Machine-learning estimates, not calculations

Calculations on S on O's site next to Ti on Hf's site in HfO2 (Pca21) with estimated DFT-HSE06 (remark: shallow levels aren't counted) yield a trap level E_t − E_v (-/2-) of 5.18 eV.
With ML-predicted DFT-HSE06, we obtain for Be on In's site next to interstitial F in InGaZnO4 (P2/m) (an ordered alloy) an association energy for E_F at midgap (> 0 is attractive) of 0.19 eV.
Calculations on silver hopping between interstitial positions in rocksalt MgO (Fm-3m) (charge state 0) with surrogate DFT-r2SCAN yield a migration barrier of 0.38 eV.
Calculations on the complex formed by a silicon dopant on a zinc site and a tellurium dopant on a sulfur site (Si(Zn)–Te(S)) in zincblende ZnS (F-43m) with surrogate DFT-HSE06 yield an association energy for E_F at the CBM (> 0 is attractive) of 0.55 eV.
Calculations on the complex formed by a germanium dopant on an aluminum site and a strontium dopant on an aluminum site (Ge(Al)–Sr(Al)) in θ-Al2O3 with ML-estimated DFT-HSE06 yield an association energy for Ge(Al) (q = -1) + Sr(Al) (q = -1) → (Ge(Al)-Sr(Al)) (q = -2) (> 0 is attractive) of -0.2 eV.
Calculations on nickel hopping between interstitial positions in β-Ga2O3 (C2/m) (charge state +3) with estimated DFT-HSE06 yield a migration barrier of 0.57 eV.
With ML-predicted DFT-HSE06, we obtain for the complex formed by an iron dopant on an aluminum site and a tungsten dopant on an aluminum site (Fe(Al)–W(Al)) in rhombohedral LaAlO3 (R-3c) an association energy for Fe(Al) (q = 0) + W(Al) (q = +3) → (Fe(Al)-W(Al)) (q = +3) (> 0 is attractive) of 0.08 eV.
With ML-estimated DFT-HSE06, we obtain for interstitial Li next to interstitial N in wurtzite GaN (P63mc) an association energy for neutral pair from neutral constituents (> 0 is attractive) of 2 eV.
With ML-estimated DFT-HSE06, we obtain for zirconium hopping between interstitial positions in zincblende ZnSe (F-43m) (charge state +2) a migration barrier of 1.38 eV.
Calculations on the complex formed by a substitutional cobalt impurity and a substitutional tin impurity (Co(C)–Sn(C)) in diamond (C) with ML-DFT-HSE06 yield an association energy for E_F at midgap (> 0 is attractive) of -0.02 eV.
Calculations on a vacancy of O next to interstitial Li in alpha-quartz SiO2 (P3221) with ML-DFT-HSE06 (remark: shallow levels aren't counted) yield a trap level E_t − E_v (3+/+) of 1.69 eV.
Calculations on La on Zr's site next to a vacancy of Zr in monoclinic ZrO2 (P21/c) with ML-estimated DFT-HSE06 (remark: shallow levels aren't counted) yield a trap level E_t − E_v (0/-) of 1.17 eV.